Compound  Symmetry  Method  Spin polarisation at Fermi level [%]
Ni1 Pt1 Sc6  Pmc2<sub>1</sub>  ML-DFT (r2SCAN)  22